# Output of a DFT surrogate for known or invented materials (not calculations)

Calculations on a (021)-oriented AlV4W surface (Cmmm) with ML-r2SCAN meta-GGA yield a surface energy γ of 2.74 J/m2.
With ML-r²SCAN+U, we obtain for neutral V_Nb in InNbO4 (Cmmm) (Nb-rich) a formation energy of 15.64 eV.
Calculations on Ca2Ga(CN2)2N (P21/m) with ML-HSE06 hybrid DFT yield an estimated VBM–CBM gap of 3.48 eV.
With ML-r²SCAN+rVV10 with HSE06 band edges, we obtain for Sb_Ni in half-Heusler NiSbTm (remark: further charges may be stable; 4f levels left out) a (0/-) CTL above the VBM of 0.42 eV.
Calculations on the Fe3Si/O-terminated diamond(100) contact with ML-r²SCAN with HSE06 band edges (remark: this method failed a lab check) yield an electron barrier height of 3.22 eV.
With ML-r²SCAN+rVV10 with HSE06 band edges, we obtain for the trigonal CaMg2N2(0001)/orthorhombic Sb2Se3(100) interface a VBO (CaMg2N2 relative to Sb2Se3) of 0.77 eV.
With ML-HSE06+SOC, we obtain for the In0.1875Al0.5Ga0.3125As0.4375Sb0.5625/AlSb0.9375As0.0625 heterojunction grown on InAs(001) (remark: this method failed a lab check) a VBO (In0.1875Al0.5Ga0.3125As0.4375Sb0.5625 relative to AlAs0.0625Sb0.9375) of 0.05 eV.
With ML-r2SCAN meta-GGA, we obtain for a-Se86Sb14 (remark: a learned potential made the glass) a static relative permittivity εr of 13.2.